Estimated by a model fitted to DFT

Q: What does surrogate r2SCAN+rVV10 give for Ca(111) on MgTiO3(0001) (ilmenite structure) (remark: this method failed a lab check: a work of adhesion's change between two substrates)?
A: The work of interfacial separation per unit area is 1.83 J m⁻².

Task: estimate the surrogate r2SCAN+rVV10 result for Ge2ON2(100) (Cmc21) on a K3P(0001) (P63/mmc) substrate.
Answer: interface separation energy 2.02 J m⁻²

Task: estimate the surrogate r2SCAN+rVV10 result for PtSb(10-11) (P63/mmc) on a Mo2GaC(10-10) (P63/mmc) substrate.
Answer: interface separation energy 1.82 J m⁻²

Q: What does surrogate r2SCAN+rVV10 give for TiH2(101) (I4/mmm) on a BaO(100) (Fm-3m) substrate (remark: this method failed a lab check: work of separation)?
A: The interface separation energy is 0.6 J m⁻².

Q: What does surrogate r2SCAN+rVV10 give for Mo5Si3(110) (I4/mcm) on a FeNi(100) (P4/mmm) substrate?
A: The interface separation energy is 4.78 J m⁻².

Task: estimate the surrogate r2SCAN+rVV10 result for BeO(10-10) (P63mc) on a MgGeN2(120) (Pna21) substrate.
Answer: interface separation energy 1.34 J m⁻²

Q: What does surrogate r2SCAN+rVV10 give for Pm-3n Cr3Si(111) on P63/mmc Ti2GaC(0001)?
A: The interface separation energy is 5.1 J m⁻².

Q: What does surrogate r2SCAN+rVV10 give for RhSi(110) (P213) on a CaO(100) (Fm-3m) substrate (remark: this method failed a lab check: work of separation)?
A: The interface separation energy is 1.2 J m⁻².

Task: estimate the surrogate r2SCAN+rVV10 result for PdCu3(110) (Pm-3m) on an InSb(110) (F-43m) substrate (remark: this method failed a lab check: work of separation).
Answer: interface separation energy 2.25 J m⁻²

Q: What does surrogate r2SCAN+rVV10 give for Ir4Si5(001) (P21/m) on a NiGe(101) (Pnma) substrate?
A: The interface separation energy is 2.83 J m⁻².

Q: What does surrogate r2SCAN+rVV10 give for Co2Si(001) (Pnma) on a NbTe2(20-1) (C2/m) substrate?
A: The interface separation energy is 1.28 J m⁻².

Task: estimate the surrogate r2SCAN+rVV10 result for Ni3Sn4(20-1) (C2/m) on a LaCu2(0001) (P6/mmm) substrate.
Answer: interface separation energy 2.52 J m⁻²

Task: estimate the surrogate r2SCAN+rVV10 result for ThTe(111) (Pm-3m) on a LaTe(100) (Fm-3m) substrate.
Answer: interface separation energy 1.23 J m⁻²

Q: What does surrogate r2SCAN+rVV10 give for R-3m SrSn2As2(0001) on Pm-3m TmAu(100)?
A: The interface separation energy is 1.68 J m⁻².

Q: What does surrogate r2SCAN+rVV10 give for Fm-3m SrO(100) on I4/mmm K2HgO2(001)?
A: The interface separation energy is 0.26 J m⁻².

Task: estimate the surrogate r2SCAN+rVV10 result for Pd3B(001) (Pnma) on a Nb4AlC3(0001) (P63/mmc) substrate.
Answer: interface separation energy 4.1 J m⁻²